These calculated values have been blurred a little, so none is exact

Task: estimate the approximate HSE06 result for a nearest-neighbor pair of Si on the Ge site and substitutional Hf on the Ge sublattice in α-quartz GeO2.
Answer: binding energy (positive if they attract) (Hf_Ge(+1) + Si_Ge(0) → Hf_Ge–Si_Ge(+1)) -0.03 eV

Task: estimate the approximate HSE06 result for the first-neighbour pair formed by one O atom in place of a host C atom and the As-on-Si substitution in 4H-SiC in P63mc.
Answer: binding energy (positive if they attract) (Fermi level at the valence band's top) -1.51 eV

Q: What does approximate HSE06 give for a nearest-neighbor pair of a Cu interstitial and N in place of one O atom in monoclinic HfO2 in P21/c?
A: The binding energy of the pair in charge state +2 is 0.96 eV.

Q: What does approximate HSE06 give for a complex of a V_Hf vacancy and a H_i interstitial in HfSiO4 in I41/amd?
A: The binding energy (positive if they attract) (between neutral defects) is 6.44 eV.

Task: estimate the approximate HSE06 result for B at a site normally held by Si directly beside one Al atom in place of a host Si atom in orthorhombic Si2N2O.
Answer: neutral-state association energy 0.74 eV

Q: What does approximate HSE06 give for the nearest-neighbour pair of one La atom in place of a host Zr atom and the F interstitial in monoclinic ZrO2 (remark: F_i can rearrange into a lower defect)?
A: The pair binding energy for a Fermi level at the conduction band's bottom is 0.86 eV.

Task: estimate the approximate HSE06 result for the nearest-neighbour configuration of one In atom in place of a host Ga atom and a single P atom replacing N in wurtzite GaN in P63mc.
Answer: binding energy for In_Ga(0) + P_N(+1) + h⁺ → In_Ga–P_N(+2) -0.06 eV

Task: estimate the approximate HSE06 result for Hf on the Si sublattice paired with interstitial K at nearest-neighbour distance in α-quartz SiO2 (remark: the host may rearrange around Hf_Si–K_i(-1); the host may rearrange around K_i(-1)).
Answer: binding energy (positive if they attract) (Fermi level at the conduction band's bottom) 0.56 eV

Q: What does approximate HSE06 give for the N_O substitutional defect directly beside substitutional Zn on the Al site in α-Al2O3 in R-3c?
A: The binding energy of the pair in charge state +2 is 2.24 eV.

Q: What does approximate HSE06 give for the nearest-neighbour configuration of Si on the Sb sublattice and a vacancy on the Sb sublattice in zinc-blende GaSb in F-43m (remark: Si_Sb–v_Sb can rearrange into a lower defect; v_Sb can rearrange into a lower defect)?
A: The binding energy with the Fermi level at the valence band's top is 0.8 eV.

Q: What does approximate HSE06 give for the Si-on-Ga substitution and one Ca atom in place of a host Ga atom on neighbouring sites in β-Ga2O3?
A: The complex binding energy with E_F at the host's own trapped hole's level is -0.07 eV.

Task: estimate the approximate HSE06 result for the first-neighbour pair formed by a single Ga atom replacing Si and Se substituting for Si in diamond cubic Si.
Answer: binding energy of the pair in charge state +1 1.34 eV